Machine-learning estimates for real and hypothetical materials.

ML-r²SCAN+rVV10 run on two-layer La2AsBr2 slab (remark: this method failed a lab check) finished: W_sep = 0.203 J/m^2
ML-HSE run on CdP4 (cadmium tetraphosphide) [P41212], Zn_P center (remark: further charges may be stable) finished: (0/-) thermodynamic transition level above the valence band edge = 0.32 eV
ML-HSE run on SiMgON glass (31.1 at.% Si, 8.3 at.% Mg, 41.3 at.% O and 19.4 at.% N) (remark: a learned potential made the glass) finished: predicted electronic gap counting tail states = 4.47 eV
ML-r²SCAN with HSE06's shift run on amorphous Hf63Mo30Si7 oxide (remark: a learned potential made the glass; this method failed a lab check) finished: predicted Tauc band gap = 3.98 eV
ML-r²SCAN+rVV10 run on Ge2 Mg5 O8 Se4 Y2 [C2/c] finished: formation energy = -2.45 eV per atom
ML-r²SCAN+rVV10 run on film of P42/mnm TiO2 (100) on P-421c Pd4S (110), coincidence cell 4 (remark: this method failed a lab check) finished: ideal work of separation = 1.04 J/m^2
ML-r²SCAN and r²SCAN+rVV10 run on Bi2 Se4 Sn1 [P-4m2] finished: ε(0) = 112
ML-r²SCAN with HSE06 band edges run on PdCu3 on BP (110) (remark: this method failed a lab check) finished: electron Schottky barrier = 1.28 eV
ML-r²SCAN run on Hg2SiO2 [R3m], temperature: 300 finished: isotopically pure average lattice thermal conductivity at 300 K (r2SCAN, BTE) = 1.97 W/(m K)
ML-r²SCAN+rVV10 run on Ga2 La2 Pb1 Po1(11-23) surface [P3m1] finished: specific surface energy = 0.87 J/m^2
ML-r²SCAN run on Ga2 Lu1 O6 Pr1(010) surface [Pmc21] finished: specific surface energy = 1.41 J/m^2
ML-HSEsol run on Ga4 Si1 Te4 [I-4] finished: high-frequency dielectric constant ε_∞ = 10.2
ML-HSE run on Nb2 O23 Rb4 Si8 [P-1] finished: predicted electronic band gap = 5.57 eV
ML-r²SCAN run on amorphous Al2O3 with a crystalline IrZn metal gate (remark: a learned potential made the glass; this method failed a lab check) finished: effective work function (EWF) = 4.79 eV
ML-r²SCAN run on TaSi2 on diamond (110) finished: interfacial energy = 4.23 J/m^2
ML-r²SCAN run on Zr [P6/mmm], dilute Fe solute finished: enthalpy of solution from the pure element = 0.96 eV